Machine-learning estimates, not calculations

P63/mmc Mo2GaC(10-10) on P-3m1 Ag2F(01-11) | ML-estimated r2SCAN+rVV10 | work of separation 1.32 J/m²
P63/mmc V2AlC(0001) on F-43m CuI(111)A | ML-estimated r2SCAN+rVV10 (remark: this method failed a lab check: work of separation) | work of separation 1.61 J/m²
tetragonal CoGa3(111) on an orthorhombic BaI2(001) substrate | ML-estimated r2SCAN+rVV10 (remark: this method failed a lab check: work of separation) | work of separation 0.5 J/m²
tetragonal Pd4S(110) on a hexagonal NbN(10-12) substrate | ML-estimated r2SCAN+rVV10 | work of separation 3.98 J/m²